All values below are estimates from a machine-learned model of what the named method would give, not calculations or measurements. Some random noise has been added.

The ML-estimated r2SCAN data give the relaxed separation energy per unit area for the Ta(110)/molybdenum disilicide-type WSi2(101) boundary decorated with Cr at 0.55 monolayer coverage (remark: not checked against measurements) as about 4.0 J/m².
Applied to the HfRu/Si(001) interface with B on a host lattice site (remark: an idealized interface), ML-estimated r2SCAN gives the segregation energy (energy change on moving the dopant from inside the semiconductor to its most stable interface site) as about -0.7 eV.
ML-estimated r2SCAN segregation energy (final minus initial energy as the dopant leaves the semiconductor interior for the best interface site) for Al on the Ge sublattice at the interface between CaSi and Ge(110) (remark: an idealized interface): 0.3 eV.
For substitutional Ga on the Si site located at the Si(001)/IrSn boundary (remark: an idealized interface), we find the ML-estimated r2SCAN segregation energy (best interface site versus semiconductor bulk, negative values favour pile-up) to be about -0.59 eV.
Result for the Mo_i defect in the interfacial region of CuAl (relaxed from COD 9017528)/Si(001) (remark: an idealized interface), ML-estimated r2SCAN level, interface segregation energy (lowest-energy interface site minus semiconductor bulk site): about -2.2 eV.
For a layer of W(110) on a substrate of TiN(001) (rock salt structure) with a sheet density of 2.8e14 S atoms per cm² sandwiched between them (remark: not checked against measurements), the ML-estimated r2SCAN film-substrate work of separation (including relaxation, with the impurity remaining on the surface where it is more stable) is about 0.4 J/m².
ML-estimated r2SCAN predicts the work of separation (relaxed, with the impurity staying on whichever surface gives the lower energy) for a layer of In(101) on a substrate of TiSi-ended Ti5Si3(0001) (Mn5Si3 structure) with F at an areal density of 2.8 nm^-2 sandwiched between them (remark: not checked against measurements) to be about 0.94 J/m2.
Density functional theory with ML-estimated HSE06 puts the complex binding energy (sum of the two neutral formation energies minus that of the neutral pair) for the first-neighbour pair formed by substitutional Pt on the Si site and the Ge vacancy in SiGe, ordered as zinc blende (the real alloy is random) at 2.3 eV.
The binding energy of the added interstitial for the defect in germanium made by adding an extra C atom between lattice sites to a vacancy with four Be on neighbouring lattice sites (remark: all defects neutral), according to ML-estimated HSE06, is 3.7 eV.
Here the segregation energy per dopant atom for an interface between Ru2Si and Ge(110) containing an interstitial Pt atom (remark: an idealized interface) is given by ML-estimated r2SCAN as -1.9 eV.
Property: neutral-state binding energy; system: Se occupying one As site directly beside substitutional F on the As site in AlAs; ML-estimated HSE06 value: 0.2 eV.
With exchange and correlation described by ML-estimated HSE06, the pair stabilization energy (energy saved by combining two neutral defects into a neutral complex) for substitutional Sc on the Ga site directly beside a single Hf interstitial in Ga2O3 (C2/m) is 0.87 eV.
Modelling a substitutional Ga atom located at the Ge(110)/Nb3Ge (A15) boundary (remark: an idealized interface) with ML-estimated r2SCAN, one finds that the best-site segregation energy is -0.7 eV.
If ML-estimated r2SCAN+rVV10 is used for GeO2(0001) (quartz structure) coated with Ir(111), with O at a dose of 1.2e15 cm^-2 at the boundary (remark: this method failed a lab check: a work of adhesion's change between two substrates), the resulting relaxed film-substrate work of separation is 0.5 J/m2.
